Estimated by a model fitted to DFT

Compound & Space group & System & Method & Remark & Thermodynamic +5/+4 level above the valence band [eV] \\
\hline
wurtzite BeO & P63mc & Sb_Be-N_i complex & ML-HSE06 & shallow levels aren't counted & 0.1 \\